ML estimates for materials that may not exist:

CsPaGeO5 in No. 15
functional: ML-HSE
estimated electronic band gap: 5.20 eV

ordered In0.5Al0.5BO3 in No. 148
functional: ML-HSE
estimated electronic band gap: 6.02 eV

TlOsO3 in No. 163
functional: ML-HSE
estimated electronic band gap: 1.42 eV

lithium hexafluorostannate (Li2SnF6) in No. 136
functional: ML-HSE
estimated electronic band gap: 7.73 eV